This document contains no calculations or measurements, only machine-learned estimates of what each named method would give. Some random noise has been added.

Q: What is the estimated r2SCAN segregation energy per atom (most stable interface position minus a position inside the semiconductor) for the Ca/Si(110) interface with the W interstitial (remark: an idealized interface)? A: -2.21 eV.
Estimated HSE06 predicts the incremental interstitial binding energy for the defect in Si made by adding the Zn interstitial to a complex of one vacancy and one S on adjoining lattice sites (remark: all defects neutral) to be about 4.95 eV.
With exchange and correlation described by estimated HSE06, the defect-pair binding energy for a single Li interstitial paired with one As atom in place of a host B atom at nearest-neighbour distance in cubic BN (remark: all defects neutral) is about 1.09 eV.
The estimated HSE06 functional places the binding energy (neutral pair relative to its separate neutral parts, positive if bound) for an interstitial C atom directly beside a single Ge atom replacing Ti in TiO2 (I41/amd) at 0.1 eV.
The table lists the estimated r2SCAN minimum segregation energy (interface minus semiconductor interior, at the most favourable site) for one S atom in place of a host Si atom located at the SiGe(110)/Tm (hcp) boundary (remark: an idealized interface) as -3.7 eV.
For the defect binding energy (pair and separate parts all uncharged, positive means bound) for a single Mo interstitial and substitutional Zr on the Si site in adjacent positions in the Si (Fd-3m) lattice, the estimated HSE06 value is 1.41 eV.
With the estimated r2SCAN functional, the best-site segregation energy (interface minus semiconductor interior) for vanadium at an interstitial site at the Si(001) face beneath a layer of Pb (fcc) (remark: an idealized interface) works out to -0.5 eV.
Within estimated HSE06, the neutral-pair binding energy for Bi at a site normally held by Si in the first coordination shell of substitutional Cr on the Si site in SiGe comes to about 1.5 eV.
Next is Pd(001) on rock salt-type NbN(001) with H at 2/3 monolayer coverage where the two meet (remark: not checked against measurements), where estimated r2SCAN puts the relaxed separation energy per unit area at 1.56 J/m2.
For the dopant segregation energy of S at a site normally held by Si at the interface that SiGe(110) forms with Y3Si5 (AlB2 type with ordered vacancies) (remark: an idealized interface), estimated r2SCAN yields -3.8 eV.
